Machine-learning estimates, not calculations

Hf(0001)/MoN(10$\bar{1}$1) interface
functional: estimated r2SCAN+rVV10
remark: this method has passed no lab check, and failed one on pairs that react
work of separation: 4.68 J/m²

cubic Co$_{2}$MnGa(110)/FeB-type ZrGe(001) junction
functional: estimated r2SCAN+rVV10
work of separation: 2.95 J/m²

CrB-type TaB(111)/fcc Cu(111) junction
functional: estimated r2SCAN+rVV10
work of separation: 3.72 J/m²

L12 NbIr$_{3}$(111)/Heusler Co$_{2}$FeSi(110) junction
functional: estimated r2SCAN+rVV10
work of separation: 4.8 J/m²